Neural-network predictions for real and hypothetical materials (not simulated directly).

[ML-RPBE] Nb4MoC4 (I4/m), (001) surface: adsorption energy of atomic hydrogen at the GGA-RPBE level = -0.43 eV
[ML-DFT-r2SCAN] Ti3AlC2 on Si(001), with segregated P: interfacial energy = -0.65 J m⁻²
[ML-r2SCAN+rVV10] interface between CuZn (110) and RhSi (110) (remark: this method failed a lab check): W_sep = 2.66 J m⁻²
[ML-DFT-HSE06] silica (I4_1/amd, no. 141), (001) face, from the bulk band edges: ionization potential = 9.96 eV
[an ML model of a dielectric-dependent hybrid + SOC] β-Al0.75In0.5Ga0.75O3/β-Al1.5Ga0.5O3 grown on β-Al0.25Ga1.75O3(−201) (remark: this method failed a lab check): valence band lineup (first layer measured from the second layer) = 0.70 eV
[ML-HSE06 + SOC] InP/In0.125Al0.875As0.3125Sb0.6875 grown on In0.75Al0.25As(001) (remark: this method failed a lab check): conduction band lineup (second layer measured from the first layer) = 0.78 eV
[ML-r2SCAN+U] LiNa2O4Se (I4/mmm, no. 139): average electron effective mass = 1.38 m_0
[ML-r2SCAN with HSE06 band edges] InAlAs2 (110)–TaMoN interface (remark: this method failed a lab check): electron Schottky barrier = 0.49 eV